compound & space group & system & theory & work function [eV] \\
\hline
SrGe$_{2}$As$_{2}$ & I4/mmm, #139 & (112) slab & ML-r²SCAN & 3.97 \\